Rough figures, taken from calculations and perturbed at random

crystal & symmetry & system & method & remark & result \\
\hline
baddeleyite-type HfO$_{2}$ & - & La$_\text{Hf}$–Si$_\text{Hf}$ pair & approximate HSE06 hybrid DFT & some electrons of La_Hf–Si_Hf(-3) may be the host's own; some electrons of Si_Hf(-2) may be the host's own & pairing energy (isolated defects minus complex) for Fermi level at the conduction band minimum -0.24 eV \\
diamond cubic Si & Fd-3m & B on Si's site next to Sb on Si's site & approximate HSE06 hybrid DFT & - & pairing energy (isolated defects minus complex) for neutral pair from neutral constituents 1.89 eV \\